| crystal | symmetry | method | result |
|---|---|---|---|
| Ba1 Sc3 Sn3 | Pmmn | ML-r²SCAN | ρ × λ (best axis) 35.4 ×10⁻¹⁶ Ω m² |
| Ga1 S6 Y3 | I4_1/amd | ML-r2SCAN+rVV10 | total magnetic moment per atom 0.000 μB/atom |
| Ca2 Pd1 Si3 | Fmmm | ML-r²SCAN | E 118 GPa |
| Hf1 Mg4 Zr3 | P4/mmm | ML-r²SCAN | elastic constant C12 50 GPa |